BL YAsS4 | ML-r2SCAN+rVV10 (remark: this method failed a lab check) | separation work 0.228 J/m2
amorphous Zn–Zr–O (38.2 at.% Zn, 7.8 at.% Zr and 53.9 at.% O) | ML-r2SCAN+rVV10 (remark: a learned potential made the glass) | ΔE_form -2.01 eV per atom
Ni37Pd2Pt8 [R-3] | ML-r2SCAN meta-GGA | enthalpy of formation -0.02 eV per atom
InLa4Li2Ge4(60-1) surface [C2/m, monoclinic] | ML-r2SCAN meta-GGA | electron work function 3.14 eV
amorphous SbSeS (atomic ratio Sb:Se:S = 16:32:52) | ML-r2SCAN+D3 (remark: a learned potential made the glass) | predicted band gap (tail states excluded) 1.41 eV
amorphous Si–Zn–O–N (32 at.% Si, 6.1 at.% Zn, 45.1 at.% O and 16.7 at.% N) | ML-r2SCAN+rVV10 (remark: a learned potential made the glass) | ΔE_form -2.23 eV per atom
RuOs4NaK3O15 [Pnma, orthorhombic] | ML-r2SCAN meta-GGA | enthalpy of formation -1.42 eV per atom
Si0.5625Ge0.3125Sn0.125/Si0.3125Ge0.6875 heterojunction, pseudomorphic on GaAs0.25P0.75(110) | ML-HSE06 + SOC (remark: this method failed a lab check) | electron barrier from Si0.5625Ge0.3125Sn0.125 into Si0.3125Ge0.6875 0.29 eV